Machine-learning estimates, not calculations

{"formula": "wurtzite aluminum nitride", "sg": "P63mc", "case": "Sn replacing Al adjacent to Te replacing N", "xc": "ML-HSE", "binding energy of the complex (Fermi energy at the conduction band edge, energy cost of separating the pair) [eV]": 1.32}
{"formula": "LaAlO3", "sg": "R-3c", "case": "N migration by the interstitial mechanism, rhombohedral, charge -3", "xc": "estimated r²SCAN", "migration barrier [eV]": 1.71}
{"formula": "β-silicon nitride", "case": "Ge replacing Si adjacent to Mn in an interstitial position", "xc": "estimated HSE", "binding energy of the complex (Fermi energy at the valence band edge, energy cost of separating the pair) [eV]": -0.01}
{"formula": "3C-silicon carbide", "sg": "F-43m", "case": "diffusion of the Cr_Si-V_Si complex, 2+ charge state", "xc": "surrogate r²SCAN", "migration barrier [eV]": 5.19}
{"formula": "monoclinic zirconium dioxide", "case": "Ba replacing Zr adjacent to C replacing O", "xc": "surrogate HSE", "binding energy of the complex ((Ba_Zr-C_O)^{••••••} formed from Ba_Zr^{×} + C_O^{••••••}, energy cost of separating the pair) [eV]": 1.64}
{"formula": "α-aluminum oxide", "case": "Ga replacing Al adjacent to Re replacing Al", "xc": "ML-HSE", "binding energy of the complex (neutral pair from neutral constituents, energy cost of separating the pair) [eV]": 0.06}
{"formula": "HfSiO4 (hafnium orthosilicate)", "sg": "I41/amd", "case": "B replacing Si adjacent to Fe replacing Si", "xc": "ML-estimated HSE", "binding energy of the complex ((B_Si-Fe_Si)′′ formed from B_Si′ + Fe_Si′, energy cost of separating the pair) [eV]": -0.11}
{"formula": "monoclinic hafnia", "case": "Cd replacing Hf adjacent to F in an interstitial position", "xc": "surrogate HSE", "remark": "shallow levels aren't counted", "(0/-1) CTL above the VBM [eV]": 0.88}
{"formula": "zincblende gallium(III) phosphide", "case": "Li replacing Ga adjacent to Mg replacing Ga", "xc": "estimated HSE", "binding energy of the complex ((Li_Ga-Mg_Ga)^{×} formed from Li_Ga^{×} + Mg_Ga′ + h⁺, energy cost of separating the pair) [eV]": 0.39}
{"formula": "zincblende zinc(II) selenide", "sg": "F-43m", "case": "Co in an interstitial position adjacent to O in an interstitial position", "xc": "estimated HSE", "remark": "shallow levels aren't counted", "(+2/+1) CTL above the VBM [eV]": 0.39}
{"formula": "diamond-cubic germanium", "sg": "Fd-3m", "case": "Au at a substitutional site adjacent to O in an interstitial position", "xc": "ML-estimated HSE", "binding energy of the complex ((Au_Ge-O_i)′ formed from Au_Ge′ + O_i^{×}, energy cost of separating the pair) [eV]": 0.44}
{"formula": "alpha-quartz silicon dioxide", "case": "Mg replacing Si adjacent to Cu in an interstitial position", "xc": "surrogate HSE", "remark": "shallow levels aren't counted", "(-1/-3) CTL above the VBM [eV]": 7.49}
{"formula": "diamond-cubic silicon", "sg": "Fd-3m", "case": "migration of the In interstitial, 1- charge state", "xc": "ML-HSE", "migration barrier [eV]": 1.15}
{"formula": "beta-gallium(III) oxide", "sg": "C2/m", "case": "Ge replacing Ga adjacent to the Ga self-interstitial", "xc": "surrogate HSE", "remark": "shallow levels aren't counted", "(+2/0) CTL above the VBM [eV]": 4}
{"formula": "InGaZnO4 (IGZO)", "sg": "P2/m", "case": "Si replacing Ga adjacent to the O self-interstitial, modeled as an ordered alloy", "xc": "surrogate HSE", "remark": "shallow levels aren't counted", "(+1/-1) CTL above the VBM [eV]": 2.4}
{"formula": "wurtzite beryllia", "case": "Ag replacing Be adjacent to C replacing Be", "xc": "ML-predicted HSE", "remark": "shallow levels aren't counted", "(+2/+1) CTL above the VBM [eV]": 1.25}
{"formula": "cubic scandia", "case": "Ta replacing Sc adjacent to Y replacing Sc", "xc": "surrogate HSE", "remark": "shallow levels aren't counted", "(+1/0) CTL above the VBM [eV]": 4.69}
{"formula": "zincblende boron nitride", "sg": "F-43m", "case": "migration of the Ru interstitial, 2+ charge state", "xc": "estimated r²SCAN", "migration barrier [eV]": 2.83}
{"formula": "cuprite copper(I) oxide", "sg": "Pn-3m", "case": "migration of the Mn interstitial, 1+ charge state", "xc": "ML-HSE", "migration barrier [eV]": 0.34}
{"formula": "2H-WS2", "sg": "P63/mmc", "case": "Ga on W's site next to P on S's site", "xc": "ML-estimated HSE", "binding energy of the complex ((Ga_W-P_S)′′ formed from Ga_W′ + P_S′, energy cost of separating the pair) [eV]": -0.22}
{"formula": "rutile germania", "sg": "P42/mnm", "case": "migration of the Pt interstitial, 2+ charge state", "xc": "surrogate HSE", "migration barrier [eV]": 1.32}
{"formula": "sinoite (disilicon dinitride oxide)", "case": "Te replacing N adjacent to the O vacancy", "xc": "ML-estimated HSE", "binding energy of the complex (Fermi energy at the conduction band edge, energy cost of separating the pair) [eV]": 0.83}
{"formula": "bixbyite indium(III) oxide", "sg": "Ia-3", "case": "La replacing In adjacent to Te replacing O", "xc": "ML-predicted HSE", "remark": "shallow levels aren't counted", "(+6/+4) CTL above the VBM [eV]": 0.58}
{"formula": "zinc-blende SiGe", "sg": "F-43m", "case": "Cd on Si's site next to O on Si's site, an ordered alloy", "xc": "surrogate HSE", "binding energy of the complex (Fermi energy at mid-gap, energy cost of separating the pair) [eV]": 1.13}